Estimates for ideal, clean interfaces

With estimated r2SCAN+rVV10, we obtain for Ni5Ge3(110) on nickel(100) an interface separation energy of 3.77 J m-2. Calculations on Zr5Te6(11-20) on cadmium uranate (010) with estimated r2SCAN+rVV10 (remark: this method failed a lab check: work of separation) yield an interface separation energy of 1.91 J m-2. With estimated r2SCAN+rVV10, we obtain for nickel subsulfide (10-11) on cesium chloride (110) (remark: this method failed a lab check: work of separation) an interface separation energy of 0.45 J m-2. With estimated r2SCAN+rVV10, we obtain for YRh2(111) on tetragonal germanium dioxide (101) (remark: this method failed a lab check: work of separation) an interface separation energy of 3.22 J m-2.